Estimates for ideal, clean interfaces

Within estimated r2SCAN+rVV10, fergusonite GdNbO₄(110)/tetragonal RbAlF₄(100) is found to have a work of separation (WoS) of 1.1 J/m^2.
Within estimated r2SCAN+rVV10, L12 NbRh₃(100)/fcc Co(110) is found to have a work of separation (WoS) of 4.57 J/m^2.
Within estimated r2SCAN+rVV10, cubic MnS(100)/tetragonal SrMoO₄(112) is found to have a work of separation (WoS) of 0.79 J/m^2.
cubic Co₂MnGa(100)/tetragonal Hf₃Si₂(111) was studied in estimated r2SCAN+rVV10, where its work of separation (WoS) equals 4.27 J/m^2.
tetragonal MoSi₂(101)/hexagonal Ti(0001) was studied in estimated r2SCAN+rVV10, where its work of separation (WoS) equals 4.54 J/m^2.
monoclinic LuNbO₄(010)/cubic Sc₄C₃(100) was studied in estimated r2SCAN+rVV10, where its work of separation (WoS) equals 1.84 J/m^2.
Within estimated r2SCAN+rVV10, orthorhombic Zr₂Se(100)/WC-type ZrTe(101̄0) is found to have a work of separation (WoS) of 0.87 J/m^2.
anti-ThCr2Si2-type La₂BiO₂(101)/L21 Co₂FeAl(110) was studied in estimated r2SCAN+rVV10, where its work of separation (WoS) equals 1.79 J/m^2.
cubic CoAl(110)/orthorhombic SrZrO₃(001) was studied in estimated r2SCAN+rVV10 (remark: this method failed a lab check: work of separation), where its work of separation (WoS) equals 1.57 J/m^2.
antiperovskite K₃AuO(110)/cubic Rb₂Te(111) was studied in estimated r2SCAN+rVV10, where its work of separation (WoS) equals 0.46 J/m^2.
6H SiC(101̄0)/monoclinic MnPS₃(001) was studied in estimated r2SCAN+rVV10, where its work of separation (WoS) equals 0.95 J/m^2.
Within estimated r2SCAN+rVV10, rock-salt NaI(100)/trigonal HfS₂(0001) is found to have a work of separation (WoS) of 0.21 J/m^2.
Within estimated r2SCAN+rVV10, hexagonal Mo₂GaC(0001)/trigonal Co₂AlSi₂(0001) is found to have a work of separation (WoS) of 4.58 J/m^2.
Within estimated r2SCAN+rVV10, bcc Ta(111)/anti-ThCr2Si2-type Gd₂BiO₂(101) is found to have a work of separation (WoS) of 2.7 J/m^2.
hexagonal SrPd₅(112̄1)/cubic ZrB₁₂(111) was studied in estimated r2SCAN+rVV10, where its work of separation (WoS) equals 3.73 J/m^2.
Within estimated r2SCAN+rVV10, Pm-3m SrTiO3(110) on Fm-3m K2PdCl6(110) is found to have a work of separation (WoS) of 0.43 J/m^2.
spinel ZnAl₂S₄(111)/rhombohedral KSmS₂(0001) was studied in estimated r2SCAN+rVV10, where its work of separation (WoS) equals 0.89 J/m^2.
Within estimated r2SCAN+rVV10, C15 HfMo₂(100)/cubic La(111) is found to have a work of separation (WoS) of 3.12 J/m^2.
P4/nmm ZrSiSe(001) on I4/mcm Ta2B(211) was studied in estimated r2SCAN+rVV10, where its work of separation (WoS) equals 1.81 J/m^2.
C15 LuIr₂(110)/monoclinic Pt₅Se₄(001) was studied in estimated r2SCAN+rVV10, where its work of separation (WoS) equals 2.53 J/m^2.
hexagonal SrCuAs(112̄0)/trigonal MgI₂(0001) was studied in estimated r2SCAN+rVV10, where its work of separation (WoS) equals 0.29 J/m^2.
fcc Al(110)/hexagonal Tc(101̄1) was studied in estimated r2SCAN+rVV10, where its work of separation (WoS) equals 4.26 J/m^2.
P-3m1 Ta2C(0001) on Pm-3m NdCd(110) was studied in estimated r2SCAN+rVV10, where its work of separation (WoS) equals 3.11 J/m^2.
Within estimated r2SCAN+rVV10, cubic MnS(100)/cubic ScNiBi(110) is found to have a work of separation (WoS) of 1.09 J/m^2.